Surrogate-model predictions (not calculations):

ML-r2SCAN run on ZnCu₄ (space group P2₁3) finished: phonon-limited resistivity at 300 K = 8.0 μΩ cm
ML-r2SCAN+rVV10 run on glassy 70.5SiO₂-13.6Al₂O₃-12.5GeO₂-3.4WO₃ (mol%) (remark: a learned potential made the glass) finished: formation energy = -2.83 eV/atom
ML-r2SCAN+U run on Ti₂Cu₂Gd₂Sr₂O₁₁ (space group Pmc2₁) (remark: without LO-TO splitting) finished: top optical phonon = 777 cm-1
ML-r2SCAN+rVV10 run on Fm-3m RbI(100) on Pnma Sr3GeO(100) (remark: this method failed a lab check) finished: work of separation = 0.42 J/m²
ML-r2SCAN+rVV10 run on ZnBaSi₂ (space group R3̄m) finished: shear modulus = 40.5 GPa
ML-r2SCAN run on Mn9Al4CuPt2 (space group Pm) finished: predicted band gap = 0.00 eV
ML-r2SCAN run on Zn₂Pd₃Ba (space group P6/mmm) finished: bulk modulus = 98 GPa
ML-r2SCAN+rVV10 run on P (space group Cmce), dilute Mg solute finished: heat of solution from its element = -0.08 eV
ML-r2SCAN+U run on MoNiCrO₆ (space group P4₂nm), (100)-oriented surface finished: surface energy = 0.94 J/m2
ML-r2SCAN+rVV10 run on Ta12Mo7Se14S8 (space group R3m) finished: predicted band gap = 0.00 eV
ML-r2SCAN+rVV10 run on AgLa₃SiSe₇ (space group P6₃) finished: bulk modulus = 59 GPa
ML-HSE06 with spin–orbit coupling run on GaAs0.0625Sb0.9375/In0.75Al0.25P on GaSb(001) (remark: this method failed a lab check) finished: electron barrier from the first layer into the second = -0.09 eV
ML-r2SCAN+rVV10 run on CdAg2W2S7 (space group P1), (100) surface finished: surface energy = 0.26 J/m2
ML-r2SCAN run on MoZn₂PdBa (space group Imm2) finished: bulk modulus = 70 GPa
ML-r2SCAN+rVV10 run on glassy Si₀.₉₂Hf₀.₀₈O₁.₁₉₅N₀.₅₃₇ (remark: a learned potential made the glass) finished: Young's modulus = 119 GPa
ML-r2SCAN run on ScPd–InAs(110) interface finished: interface energy = -0.16 J/m²
ML-r2SCAN run on Sc16Al3GaRu12 (space group R-3m) finished: predicted band gap = 0.00 eV
ML-r2SCAN+rVV10 run on Ba7Mg2Sb2Te6 (space group P-3m1), (10-11) surface finished: surface energy = 0.54 J/m2
ML-r2SCAN run on glassy Ge₄₂Ag₁₀P₄₈ (remark: a learned potential made the glass) finished: static dielectric constant = 22.2
ML-r2SCAN+rVV10 run on ZrGa₂Ca₂O₇ (space group P2₁), (101)-oriented surface finished: surface energy = 1.31 J/m2
ML-r2SCAN+rVV10 with HSE06 band edges run on CoAl(110)/fluorite-type CeO₂(110) stack finished: electron barrier = 0.73 eV
ML-HSE06 run on glassy As₁₈Ge₁₃Si₁₈Se₅₁ (remark: a learned potential made the glass) finished: predicted gap without tail states = 2.26 eV
ML-r2SCAN run on glassy Al₀.₄₁Si₀.₃Sc₀.₂₉O₁.₄₁₄N₀.₁₅₇ (remark: a learned potential made the glass) finished: formation energy = -3.01 eV/atom
ML-r2SCAN+rVV10 run on Ba4SnTe5 (space group I4/mmm) finished: hole mass = 0.284 m_e
ML-HSE06 run on WGa₂N₄ (space group R3m) finished: predicted band gap = 1.81 eV
ML-r2SCAN run on Ir₅VZn₂B₂ (space group P4/mbm) finished: bulk modulus = 273 GPa
ML-r2SCAN+rVV10 with HSE06 band edges run on Au(110) [Fm3̄m]/Bi₂Te₃(0001) [R3̄m] Schottky contact (remark: this method failed a lab check) finished: electron barrier = -0.71 eV
ML-HSE06 run on SnGeTe2 (space group R3m), In on Ge's site (remark: further charges may be stable) finished: transition level above valence band (+1/0) = 0.08 eV
ML-r2SCAN run on AuY₃GeO₇ (space group P6₃), neutral V_O defect, in the oxygen-rich limit finished: defect formation energy = 3.46 eV
ML-r2SCAN+U+rVV10 run on HfLi₂Br₆ (space group R3̄) finished: mean electron mass = 2.9 m_e
ML-HSE06 with spin–orbit coupling run on Si₁₋ₓGeₓ (x = 0.8125)/In₀.₃₇₅Al₀.₆₂₅As₀.₅Sb₀.₅ grown on GaAs(001) (remark: this method failed a lab check) finished: electron barrier from the first layer into the second = 0.03 eV
ML-r2SCAN with HSE06's shift run on glassy 38.9In₂O₃-25WO₃-25ZrO₂-11.1SiO₂ (mol%) (remark: a learned potential made the glass; this method failed a lab check) finished: predicted Tauc gap = 3.82 eV